Estimated by a model fitted to DFT

According to surrogate r2SCAN+rVV10, cubic LaZn (110) deposited on β-PbF2 (110) (remark: this method failed a lab check: work of separation) has a work of separation of 1.94 J m-2.
At the surrogate r2SCAN+rVV10 level, orthorhombic FeB (001) deposited on double perovskite Ca3WO6 (001) (remark: this method failed a lab check: work of separation) shows a work of separation of 1.79 J m-2.
At the surrogate r2SCAN+rVV10 level, orthorhombic HfSi (210) deposited on monoclinic TiS3 (001) (remark: this method failed a lab check: work of separation) shows a work of separation of 1.22 J m-2.
According to surrogate r2SCAN+rVV10, CrB-type NiB (010) deposited on trigonal Ni2In3 (01-11) has a work of separation of 2.13 J m-2.
At the surrogate r2SCAN+rVV10 level, tetragonal AlInAs2 (001) [zincblende (100)] deposited on tetragonal SmSF (001) shows a work of separation of 0.42 J m-2.
At the surrogate r2SCAN+rVV10 level, Pnma Pd3B(010) on P-3m1 Ta2C(0001) shows a work of separation of 4.19 J m-2.
According to surrogate r2SCAN+rVV10, orthorhombic NiSi (001) deposited on cubic RbBr (100) (remark: this method failed a lab check: work of separation) has a work of separation of 0.4 J m-2.
According to surrogate r2SCAN+rVV10, Cmcm ScGe2(010) on F-43m AlAs(110) (remark: this method failed a lab check: work of separation) has a work of separation of 1.5 J m-2.
According to surrogate r2SCAN+rVV10, P4/nmm ZrS(001) on P4/nmm WO3(001) (remark: this method failed a lab check: work of separation) has a work of separation of 1.31 J m-2.
At the surrogate r2SCAN+rVV10 level, CoAl(110) on B-ended ZrB2(0001) (aluminium diboride structure) (remark: this method has passed no lab check, and failed one on pairs that react) shows a work of separation of 4.73 J m-2.
According to surrogate r2SCAN+rVV10, Co (0001)/C-terminated WC (0001) (remark: this method has passed no lab check, and failed one on pairs that react) has a work of separation of 6.31 J m-2.
According to surrogate r2SCAN+rVV10, β-Mo2N (001) deposited on orthorhombic LaYO3 (001) (remark: this method failed a lab check: work of separation) has a work of separation of 1.59 J m-2.
At the surrogate r2SCAN+rVV10 level, bcc W (100) deposited on orthorhombic Ag2GeO3 (001) (remark: this method failed a lab check: work of separation) shows a work of separation of 3.35 J m-2.
According to surrogate r2SCAN+rVV10, Cmcm TiSi2(021) on R-3m Sb2Te3(0001) (remark: this method failed a lab check: work of separation) has a work of separation of 0.49 J m-2.
According to surrogate r2SCAN+rVV10, antifluorite Rh2P (111) deposited on tetragonal Zr2Si (001) has a work of separation of 4.12 J m-2.
At the surrogate r2SCAN+rVV10 level, Pm-3m LaMg(100) on Pm-3m VRh3(100) shows a work of separation of 3.74 J m-2.
At the surrogate r2SCAN+rVV10 level, cubic ZrRh3 (100) deposited on orthorhombic CaAg (010) shows a work of separation of 2.69 J m-2.
At the surrogate r2SCAN+rVV10 level, orthorhombic CaZrO3 (010) deposited on rhombohedral ZrCl2 (0001) shows a work of separation of 0.34 J m-2.
According to surrogate r2SCAN+rVV10, orthorhombic GeAsSe (001) deposited on orthorhombic CsCuO (100) has a work of separation of 0.47 J m-2.
At the surrogate r2SCAN+rVV10 level, hexagonal WN (0001) deposited on tetragonal ZrS (001) shows a work of separation of 3.24 J m-2.
According to surrogate r2SCAN+rVV10, orthorhombic InS (101) deposited on orthorhombic ZnSiN2 (100) has a work of separation of 1.5 J m-2.
According to surrogate r2SCAN+rVV10, rhombohedral PdCoO2 (01-12) deposited on fluorite CaF2 (111) (remark: this method failed a lab check: work of separation) has a work of separation of 0.66 J m-2.
According to surrogate r2SCAN+rVV10, cubic HfRu (100) deposited on hexagonal Mg (10-10) has a work of separation of 3.67 J m-2.
At the surrogate r2SCAN+rVV10 level, Co(0001) on C-ended W2C(110) (ζ-Fe2N structure) (remark: this method has passed no lab check, and failed one on pairs that react) shows a work of separation of 3.54 J m-2.